Throughout this document, values are a machine-learned model's estimates of what the named functional would produce, not calculations or measurements. Some random noise has been added.

For reference, the ML-predicted HSE06 neutral complex binding energy for W substituting for Si in the first coordination shell of the Hf interstitial in SiGe (F-43m) is about 1.9 eV.
ML-predicted HSE06 puts the attachment energy (one extra neutral interstitial joining a neutral cluster, positive if bound) for a vacancy decorated with two As on adjacent substitutional sites in Si with an extra F atom between lattice sites attached at 2.8 eV.
Evaluating the binding energy (neutral pair relative to its separate neutral parts, positive if bound) for the 1NN complex of a single Nb interstitial with one Nb atom in an interstitial position in germanium with ML-predicted HSE06 gives about 1.88 eV.
In the ML-predicted HSE06 description of a vacant site bordered by three Al and one B in substitutional positions in Ge (Fd-3m), the total neutral-cluster binding energy is 1.6 eV.
ML-predicted HSE06 puts the defect-pair binding energy (all species neutral, positive for attraction) for substitutional Pd on the Si site paired with Hf at a site normally held by Ge at nearest-neighbour distance in SiGe, ordered as zinc blende (the real alloy is random) at about 1.62 eV.
For the Mn_i defect and Ag occupying one Ge site side by side in Ge, the neutral complex binding energy at the ML-predicted HSE06 level of theory is 1.6 eV.
The ML-predicted HSE06 pair binding energy (neutral charge states, negative if unbound) for a pair of adjacent defects in Si comprising Ru substituting for Si and the Li interstitial is 1.4 eV.
Turning to substitutional Ru on the Si site next to vanadium occupying one Si site in SiGe (F-43m) (remark: all defects neutral), the ML-predicted HSE06 pairwise binding energy amounts to 1.08 eV.
[ML-predicted HSE06] The neutral-state binding energy for the first-neighbour pair formed by an interstitial Ag atom and Be at a site normally held by Si in SiGe (F-43m) is 1.28 eV.
Checked the ML-predicted HSE06 trap binding energy (last interstitial only, all species neutral, positive if trapped) for the Ag_i defect trapped by a vacant site bordered by one Bi in substitutional positions in Si and got about 3.3 eV.
Property: pairwise binding energy; system: a complex of the P-on-Ge substitution and Co on the Si sublattice at nearest-neighbour separation in SiGe, ordered as zinc blende (the real alloy is random) (remark: all defects neutral); ML-predicted HSE06 value: about 1.7 eV.
Applied to a vacancy decorated with two Bi and two Ga on adjacent substitutional sites in Si (Fd-3m), ML-predicted HSE06 gives the total binding energy (fully separated minus clustered, neutral charge states throughout) as 6.85 eV.
As for an extra Ru atom between lattice sites and Pt at an interstitial site on neighbouring sites in SiGe (F-43m), the neutral-pair binding energy with ML-predicted HSE06 comes out at 1.1 eV.
Property: binding energy; system: interstitial Al with one Re atom in place of a host Ge atom as its nearest neighbour in SiGe, ordered as zinc blende (the real alloy is random) (remark: all defects neutral); ML-predicted HSE06 value: about 2.6 eV.
The table lists the ML-predicted HSE06 neutral-state binding energy for W at a site normally held by Ge directly beside a single C atom replacing Si in SiGe (F-43m) as 1.49 eV.
Checked the ML-predicted HSE06 interstitial detachment energy (cost of moving the added interstitial far from the cluster, all species neutral) for the Sc interstitial attached to the vacancy-dopant cluster Al3V in Si and got 2.1 eV.
Going by ML-predicted HSE06, the cluster binding energy (isolated neutral vacancy and dopants minus the neutral cluster) for the dopant-decorated vacancy Al3BeV in germanium should be 2.2 eV.
In the ML-predicted HSE06 description of Ta at a site normally held by Si and interstitial Pt in adjacent positions in the SiGe (F-43m) lattice, the neutral-pair binding energy (positive when the pair is more stable than its separate neutral parts) is 1.2 eV.
